Values estimated by a neural network

Compound; Symmetry; System; Functional; Remark; Result
In0.1875Ga0.8125As/Al0.5625Ga0.4375As0.6875P0.3125 on GaAs(001); -; -; ML-HSE06 with spin–orbit coupling; this method failed a lab check; hole barrier from the first layer into the second 0.50 eV
Y₃ScSe₂; Immm; -; ML-DFT-HSE06; -; estimated band gap 0.00 eV
(112̄0)-oriented Sr₃SiO surface; R3̄m; -; ML-DFT-r2SCAN; -; ionization energy 1.80 eV
Sr₁₀RhRu₄O₂₀; I4/m; -; ML-r2SCAN+U; without LO-TO splitting; highest zone-center phonon 732 cm⁻¹
(101̄0)-oriented BaNi₄Mg₆ surface; P6̄m2; -; ML-RPBE; -; adsorption energy of H by RPBE -0.53 eV
Cu2GeO4; I41/amd; (001) surface; an ML model of the study of adsorption in HSE06+D4 (starting from r2SCAN's structures); -; adsorption energy of OH by HSE06+D4 1.14 eV
CsKCoCl4; P21/m; -; ML-r2SCAN+U+rVV10; -; hole mass 8.8 m_e
(001)-oriented Tb₂Dy₃S₆ surface; C2/m; -; ML-DFT-r2SCAN; -; surface energy 0.95 J/m²